Estimated by a model fitted to DFT

1. NbAs$_2$(20$\bar{1}$) on a Nd$_2$O$_3$(0001) substrate: estimated r²SCAN+rVV10 (remark: this method failed a lab check: work of separation) work of separation 1.1 J/m²
2. Ga$_2$O$_3$(0001) (corundum type) covered by Ba(110): estimated r²SCAN+rVV10 (remark: this method failed a lab check: a work of adhesion's change between two substrates) work of separation 2.21 J/m²
3. R-3 In6WO12(11-20) on R-3m TlBiS2(01-12): estimated r²SCAN+rVV10 work of separation 0.94 J/m²
4. BaZrN$_2$(001) on a PtGeSe(010) substrate: estimated r²SCAN+rVV10 work of separation 0.74 J/m²
5. Rh$_2$P(100) on a Cr$_5$B$_3$(101) substrate: estimated r²SCAN+rVV10 work of separation 5.45 J/m²
6. Pm-3m SrHg(110) on Fm-3m PtIn2(110): estimated r²SCAN+rVV10 work of separation 1.65 J/m²
7. RuO$_2$(101) on a Cu(100) substrate: estimated r²SCAN+rVV10 work of separation 1.93 J/m²
8. Sn(110) on an Ac(111) substrate: estimated r²SCAN+rVV10 work of separation 2.05 J/m²
9. Os(0001) on a cubic ZnS(110) substrate: estimated r²SCAN+rVV10 (remark: this method failed a lab check: work of separation) work of separation 1.65 J/m²
10. Pd$_3$S(001) on an As$_2$Se$_3$(010) substrate: estimated r²SCAN+rVV10 (remark: this method failed a lab check: work of separation) work of separation 1.31 J/m²
11. Cd(0001) on B-ended TaB2(0001) (aluminium diboride structure): estimated r²SCAN+rVV10 (remark: this method has passed no lab check, and failed one on pairs that react) work of separation 1.49 J/m²
12. PaN(100) on a Ni(110) substrate: estimated r²SCAN+rVV10 work of separation 4.22 J/m²
13. BaNbO$_3$(100) on a CuAl(001) substrate: estimated r²SCAN+rVV10 work of separation 2.15 J/m²
14. Fm-3m Rh(110) on P63/mmc PtSn(10-11): estimated r²SCAN+rVV10 work of separation 3.72 J/m²
15. Cu$_2$ZnSnS$_4$(100) on a K$_3$OI(100) substrate: estimated r²SCAN+rVV10 work of separation 1.18 J/m²
16. Zr$_2$Ni(110) on a HfTe$_2$(0001) substrate: estimated r²SCAN+rVV10 work of separation 1.72 J/m²
17. Zr$_2$Ni(110) on a BiTi$_8$O$_7$(010) substrate: estimated r²SCAN+rVV10 work of separation 2.65 J/m²
18. Sn$_2$S$_3$(001) on a SnSe(100) (Pnma) substrate: estimated r²SCAN+rVV10 work of separation 0.27 J/m²
19. Cr(100) on a ZrCoBi(100) substrate: estimated r²SCAN+rVV10 (remark: this method failed a lab check: work of separation) work of separation 2.3 J/m²
20. I4/m Ti4O5(001) on R32 Ni3S2(10-11): estimated r²SCAN+rVV10 work of separation 2.2 J/m²
21. Ni$_3$Ge(100) on a BaSnO$_3$(100) substrate: estimated r²SCAN+rVV10 (remark: this method failed a lab check: work of separation) work of separation 2.72 J/m²
22. Pm-3m VIr3(111) on Fm-3m Yb(100): estimated r²SCAN+rVV10 work of separation 3.1 J/m²
23. V$_3$B$_4$(001) on a RbF(100) substrate: estimated r²SCAN+rVV10 (remark: this method failed a lab check: work of separation) work of separation 0.52 J/m²
24. Pm-3m NdCd(100) on P-3m1 Ta2C(10-10): estimated r²SCAN+rVV10 work of separation 3.83 J/m²
25. LuRh$_2$(110) on an InTaO$_4$(010) substrate: estimated r²SCAN+rVV10 (remark: this method failed a lab check: work of separation) work of separation 2.23 J/m²
26. ZrSi(001) on a PrMg(100) substrate: estimated r²SCAN+rVV10 work of separation 2.04 J/m²
27. Fm-3m PtIn2(111) on Pm-3n Nb3Sn(111): estimated r²SCAN+rVV10 work of separation 2.78 J/m²
28. I4/mmm WSi2(110) on P-6m2 MoC(11-20): estimated r²SCAN+rVV10 work of separation 3.8 J/m²
29. P4/mmm FePt(001) on Pm-3m Ti3AlC(100): estimated r²SCAN+rVV10 work of separation 4.41 J/m²
30. CuAlS$_2$(101) on a Ba$_4$Ta$_2$O$_9$(0001) substrate: estimated r²SCAN+rVV10 work of separation 0.65 J/m²
31. Fd-3m LaRu2(111) on Pmn21 WTe2(001): estimated r²SCAN+rVV10 work of separation 1.4 J/m²
32. aluminium diboride-type MgB$_2$(10$\bar{1}$1) covered by Co(0001): estimated r²SCAN+rVV10 (remark: this method has passed no lab check, and failed one on pairs that react) work of separation 3.96 J/m²